Machine-learning estimates, not calculations

Ga1 N1, Ga(N)-Li(i) pair | estimated DFT-HSE06 (remark: shallow levels aren't counted) | transition level above valence band (+2/+1): 1.25 eV
HfO2 (Pca21), Te on O's site next to Te on O's site | estimated DFT-HSE06 (remark: shallow levels aren't counted) | transition level above valence band (+4/+2): 1.68 eV
4H-SiC (P6_3mc), Al(C)-Cl(C) pair | surrogate DFT-HSE06 (remark: shallow levels aren't counted) | transition level above valence band (0/-1): 2.9 eV
HfZrO4 (Pc), Sc on Hf's site next to interstitial Cu, an ordered alloy | ML-estimated DFT-HSE06 (remark: shallow levels aren't counted) | transition level above valence band (+2/+1): 0.74 eV
2H-WSe2, V(W)-Mn(i) pair | surrogate DFT-HSE06 (remark: shallow levels aren't counted) | transition level above valence band (-1/-2): 1.43 eV
Mg1 O1, H(i)-Mn(i) pair | ML-estimated DFT-HSE06 (remark: shallow levels aren't counted) | transition level above valence band (+5/+4): 0.46 eV
CuAu-I ordered InGaAs2 (P-4m2), Li(In)-V(As) pair, long-range-ordered alloy | ML-predicted DFT-HSE06 (remark: shallow levels aren't counted) | transition level above valence band (+1/-1): 0.09 eV
2H-WS2 (P6_3/mmc), I(S)-Ni(W) pair | ML-predicted DFT-HSE06 (remark: shallow levels aren't counted) | transition level above valence band (0/-1): 0.6 eV
rhombohedral LaAlO3 (R-3c), Hf(Al)-W(La) pair | ML-DFT-HSE06 (remark: shallow levels aren't counted) | transition level above valence band (+1/0): 4.56 eV
monoclinic ZrO2, Mg(Zr)-Nb(Zr) pair | estimated DFT-HSE06 (remark: shallow levels aren't counted) | transition level above valence band (-2/-3): 4.84 eV
diamond cubic Si (Fd-3m), Pd on Si's site next to interstitial Na | ML-estimated DFT-HSE06 (remark: shallow levels aren't counted) | transition level above valence band (0/-1): 0.94 eV
wurtzite AlN (P63mc), La on Al's site next to Te on N's site | ML-predicted DFT-HSE06 (remark: shallow levels aren't counted) | transition level above valence band (+2/+1): 0.95 eV
Hf1 O4 Si1 (I4_1/amd), Al(Si)-C(Hf) pair | ML-DFT-HSE06 (remark: shallow levels aren't counted) | transition level above valence band (+2/+1): 0.57 eV
monoclinic Ga2O3, Si(O)-H(i) pair | ML-predicted DFT-HSE06 (remark: shallow levels aren't counted) | transition level above valence band (+3/+1): 2.18 eV
zinc-blende SiGe (F-43m), C on Si's site next to vanadium (V, which isn't a vacancy) on Ge's site, an ordered alloy | ML-DFT-HSE06 (remark: shallow levels aren't counted) | transition level above valence band (+1/-1): 0.37 eV
C (Fd-3m), Zn(C)-O(i) pair | ML-estimated DFT-HSE06 (remark: shallow levels aren't counted) | transition level above valence band (-1/-2): 3.9 eV